Surrogate-model predictions

Q: What does ML-estimated HSE06 hybrid DFT give for the complex formed by Lu substituting for Hf and a Cr interstitial (Lu_Hf–Cr_i) in monoclinic HfO2 (space group P21/c, monoclinic)?
A: The binding energy (positive if they attract) (Lu_Hf(-1) + Cr_i(+1) → Lu_Hf–Cr_i(0)) is 0.43 eV.

Task: estimate the ML-HSE06 hybrid DFT result for interstitial Ga next to interstitial K in wurtzite GaN (space group P63mc).
Answer: binding energy (positive if they attract) (between neutral defects) 0.28 eV

Task: estimate the surrogate HSE06 hybrid DFT result for Mo on C's site next to interstitial Na in 3C-SiC (space group F-43m).
Answer: binding energy (positive if they attract) (between neutral defects) 0.52 eV